A fitted model's guesses for real and hypothetical materials (not simulated directly).

ML-r²SCAN+rVV10 run on TiNiTe₄ in bilayer form (remark: this method failed a lab check) finished: work of separation = 0.382 J/m²
ML-r²SCAN+rVV10 run on Ca(OH)₂ in bilayer form (remark: this method failed a lab check) finished: work of separation = 0.461 J/m²
ML-r²SCAN+rVV10 run on Nb₂S in bilayer form (remark: this method failed a lab check) finished: work of separation = 0.554 J/m²
ML-r²SCAN+rVV10 run on Pt₂TlS₃ in bilayer form (remark: this method failed a lab check) finished: work of separation = 0.486 J/m²
ML-r²SCAN+rVV10 run on MoO₃ in bilayer form (remark: this method failed a lab check) finished: work of separation = 0.381 J/m²
ML-r²SCAN+rVV10 run on bilayer AuAgCl4 (remark: this method failed a lab check) finished: work of separation = 0.233 J/m²
ML-r²SCAN+rVV10 run on HfSTe in bilayer form (remark: this method failed a lab check) finished: work of separation = 0.289 J/m²
ML-r²SCAN+rVV10 run on Nb₃RhSe₈ in bilayer form (remark: this method failed a lab check) finished: work of separation = 0.356 J/m²
ML-r²SCAN+rVV10 run on bilayer TaSe2Br2 (remark: this method failed a lab check) finished: work of separation = 0.231 J/m²
ML-r²SCAN+rVV10 run on PdPS in bilayer form (remark: this method failed a lab check) finished: work of separation = 0.440 J/m²
ML-r²SCAN+rVV10 run on bilayer AgTe (remark: this method failed a lab check) finished: work of separation = 0.366 J/m²
ML-r²SCAN+rVV10 run on Mg₂In₂S₅ in bilayer form (remark: this method failed a lab check) finished: work of separation = 0.325 J/m²
ML-r²SCAN+rVV10 run on bilayer Ta2PtS6 (remark: this method failed a lab check) finished: work of separation = 0.342 J/m²
ML-r²SCAN+rVV10 run on YGaGe in bilayer form (remark: this method failed a lab check) finished: work of separation = 0.379 J/m²
ML-r²SCAN+rVV10 run on NiGa₂Se₄ in bilayer form (remark: this method failed a lab check) finished: work of separation = 0.272 J/m²
ML-r²SCAN+rVV10 run on bilayer Sb3Se4 (remark: this method failed a lab check) finished: work of separation = 0.335 J/m²